Predictions of a model fitted to DFT for known or invented materials (not simulated directly):

- Ba3Sr3ZrO8 (C2/m), v_{Ba}, optimal growth conditions for forming the defect: ML-r2SCAN with HSE06 band edges (remark: further charges may be stable) defect formation energy at mid-gap 0.22 eV
- scheelite CaWO4, Ho_{Ca}, optimal growth conditions for forming the defect: ML-r2SCAN with HSE06 band edges (remark: further charges may be stable) defect formation energy at mid-gap -1.08 eV
- BaPdTe (I41md), Br_{Te}, optimal growth conditions for forming the defect: ML-r2SCAN+rVV10 with HSE06 band edges (remark: further charges may be stable) defect formation energy at mid-gap 1.44 eV
- Ge2Si (C2), interstitial Ge, in the growth that favours it most: ML-r2SCAN with HSE06 band edges (remark: further charges may be stable) defect formation energy at mid-gap 3.09 eV
- CaFe2O4-type CaCo2O4, H_{i}, optimal growth conditions for forming the defect: ML-r2SCAN with HSE06 band edges (remark: further charges may be stable) defect formation energy at mid-gap 1.61 eV
- LaNbO4 (C2/m), Si on La's site, in the growth that favours it most: ML-r2SCAN with HSE06 band edges (remark: further charges may be stable) defect formation energy at mid-gap 1.21 eV
- Ag2NiGeS4 (I-4), Ge_{Ni}, optimal growth conditions for forming the defect: ML-r2SCAN with HSE06 band edges (remark: further charges may be stable) defect formation energy at mid-gap 1.10 eV
- KDyS2 (#166), iridium dopant on a dysprosium site, at the chemical potential limit most favorable to the defect: ML-r2SCAN+rVV10 with HSE06 band edges (remark: further charges may be stable) defect formation energy at mid-gap 1.73 eV
- Zn3Ni36RhO40 (P-1), Nb_{Ni}, optimal growth conditions for forming the defect: ML-r2SCAN with HSE06 band edges (remark: further charges may be stable) defect formation energy at mid-gap 3.23 eV
- Bi12SnO20 (I23), Ni_{i}: an ML model of the study of a defect (r2SCAN, against HSE06's band edges) (remark: further charges may be stable) defect formation energy for a midgap Fermi level, minimized over the allowed atomic chemical potentials 1.21 eV
- LaYSiS5 (P4/nmm), S_{Si}, optimal growth conditions for forming the defect: ML-r2SCAN+rVV10 with HSE06 band edges (remark: further charges may be stable) defect formation energy at mid-gap 1.88 eV
- Cd4BeSe5 (I-4), Te_{Se}, optimal growth conditions for forming the defect: ML-r2SCAN+rVV10 with HSE06 band edges (remark: further charges may be stable) defect formation energy at mid-gap 0.11 eV
- ZnPdO3 (P-31c), O_{i}, optimal growth conditions for forming the defect: ML-r2SCAN+rVV10 with HSE06 band edges (remark: further charges may be stable) defect formation energy at mid-gap 3.15 eV
- ZnAlPSe (R3m), Li on Zn's site, in the growth that favours it most: ML-r2SCAN with HSE06 band edges (remark: further charges may be stable) defect formation energy at mid-gap 0.42 eV
- Ca12Al14O33 (I-4), N_{i}: an ML model of the study of a defect (r2SCAN, against HSE06's band edges) (remark: further charges may be stable) defect formation energy for a midgap Fermi level, minimized over the allowed atomic chemical potentials 4.29 eV
- Ca5P8 (C2/m), C on P's site, in the growth that favours it most: ML-r2SCAN with HSE06 band edges (remark: further charges may be stable) defect formation energy at mid-gap 2.73 eV
- chalcopyrite MgSnSb2, v_{Mg}, optimal growth conditions for forming the defect: ML-r2SCAN+rVV10 with HSE06 band edges (remark: further charges may be stable) defect formation energy at mid-gap 1.47 eV
- HfMg8Fe2BS12 (Cm), H_{i}: an ML model of the study of a defect (r2SCAN, against HSE06's band edges) (remark: further charges may be stable) defect formation energy for a midgap Fermi level, minimized over the allowed atomic chemical potentials 1.03 eV
- Cu2MgSiSeS3 (Cm), Ni on Mg's site, in the growth that favours it most: ML-r2SCAN with HSE06 band edges (remark: further charges may be stable) defect formation energy at mid-gap 0.43 eV
- KNb2PS10 (Pca21), Pd_{i}: an ML model of the study of a defect (r2SCAN+rVV10, against HSE06's band edges) (remark: further charges may be stable) defect formation energy for a midgap Fermi level, minimized over the allowed atomic chemical potentials 1.02 eV
- Pb2ZrTiO6 (P4mm), Sm on Pb's site, in the growth that favours it most: ML-r2SCAN with HSE06 band edges (remark: further charges may be stable) defect formation energy at mid-gap 0.02 eV
- TlBiSe2 (R-3m), Se_{i}, optimal growth conditions for forming the defect: ML-r2SCAN with HSE06 band edges (remark: further charges may be stable) defect formation energy at mid-gap 1.47 eV
- HgBeTe2 (Pmn21), Te_{Hg}, optimal growth conditions for forming the defect: ML-r2SCAN+rVV10 with HSE06 band edges (remark: further charges may be stable) defect formation energy at mid-gap 1.35 eV
- CaHg2ZnTe4 (I-4), Gd_{Hg}, optimal growth conditions for forming the defect: ML-r2SCAN+rVV10 with HSE06 band edges (remark: further charges may be stable) defect formation energy at mid-gap 0.90 eV
- Sm3CuGeS7 (P63), Ta_{Cu}, optimal growth conditions for forming the defect: ML-r2SCAN with HSE06 band edges (remark: further charges may be stable) defect formation energy at mid-gap 2.18 eV
- Ba5SrO6 (C2/m), N on O's site, in the growth that favours it most: ML-r2SCAN with HSE06 band edges (remark: further charges may be stable) defect formation energy at mid-gap 1.21 eV
- NaTaSeS (P63mc), interstitial Na, in the growth that favours it most: ML-r2SCAN+rVV10 with HSE06 band edges (remark: further charges may be stable) defect formation energy at mid-gap 2.84 eV
- Ca6HfO8 (Fm-3m), Rh on Hf's site: an ML model of the study of a defect (r2SCAN, against HSE06's band edges, with one trapped carrier's self-interaction removed) (remark: further charges may be stable) defect formation energy for a midgap Fermi level, minimized over the allowed atomic chemical potentials 0.44 eV
- SnSiO4 (Cmmm), Sn_{i}, optimal growth conditions for forming the defect: ML-r2SCAN with HSE06 band edges (remark: further charges may be stable) defect formation energy at mid-gap 3.96 eV
- SiNF (Pca21), interstitial Tl: an ML model of the study of a defect (r2SCAN+rVV10, against HSE06's band edges, with one trapped carrier's self-interaction removed) (remark: further charges may be stable) defect formation energy for a midgap Fermi level, minimized over the allowed atomic chemical potentials 4.07 eV
- Sc2Se3 (R-3m), Mg_{Sc}, optimal growth conditions for forming the defect: ML-r2SCAN+rVV10 with HSE06 band edges (remark: further charges may be stable) defect formation energy at mid-gap 0.07 eV
- SrCa5O6 (C2/m), La_{Sr}, optimal growth conditions for forming the defect: ML-r2SCAN with HSE06 band edges (remark: further charges may be stable) defect formation energy at mid-gap -1.46 eV